crystal & space group & case & method & remark & result \\
\hline
Be4PtO6 & R-3c & - & ML-DFT-r2SCAN & - & mean linear CTE at room temperature 3.9 ppm/°C \\
Al3Sc(111) on KTaO3(110) (cubic perovskite structure) & - & - & ML-r²SCAN+rVV10 with HSE06 band edges & - & electron barrier height -0.51 eV \\
LaIr$_{6}$B$_{4}$ & P6/mmm, No. 191 & - & ML-DFT-r2SCAN & - & enthalpy of formation -0.52 eV per atom \\
Sc4DyCo5 & P4/mmm & - & ML-DFT-r2SCAN & - & G 62 GPa \\
YCu$_{2}$Ga & P6$_{3}$/mmc, No. 194 & - & ML-DFT-r2SCAN & - & ω$_{p}$ 5.08 eV \\
ThOS(001) (P4/nmm) grown on In$_{2}$S$_{3}$(001) (I4$_{1}$/amd) & - & - & ML-r²SCAN+rVV10 & this method failed a lab check & work of separation W$_{sep}$ 0.77 J m⁻² \\
amorphous Mo78Hf22 oxynitride with 77% N & - & - & ML-r²SCAN+rVV10 & a learned potential made the glass & ρ 7.03 g/cc \\
monolayer Bi2Se3 on Rh(110) & - & - & ML-r²SCAN+rVV10 & - & ideal work of separation (unrelaxed) 3.55 J m⁻² \\
(001)-oriented ZrCO$_{4}$ surface & P$\bar{1}$, No. 2 & - & ML-r²SCAN+rVV10 & - & ionization potential (IP) 8.09 eV \\
Cs2TiMo3O12 & R-3m & (0001) surface & ML-RPBE & - & adsorption energy of atomic hydrogen at the GGA-RPBE level -0.26 eV \\
NaBaYWO6 & F-43m & - & ML-DFT-HSE06 & - & predicted energy band gap 3.91 eV \\
Sc$_{2}$SnS & Cmcm, No. 63 & neutral vacancy on the S sublattice (VS), S-rich conditions & ML-DFT-r2SCAN & - & formation enthalpy 4.66 eV \\
CoNi$_{2}$Pt & P4mm, No. 99 & - & ML-DFT-r2SCAN & - & bulk modulus B$_{0}$ 222 GPa \\
Yb4AmO(BO3)3 & Cm & (132) surface & ML-DFT-r2SCAN & - & surface formation energy 0.92 J m⁻² \\
La$_{2}$ScAlO$_{6}$ & P2$_{1}$/c, No. 14 & substitutional Zr on the La site (ZrLa) & ML-DFT-HSE06 & further charges may be stable & (0/1+) CTL above the VBM 5.02 eV \\
bilayer HfSeS$_{4}$ & - & - & ML-r²SCAN+rVV10 & this method failed a lab check & ideal work of separation 0.264 J m⁻² \\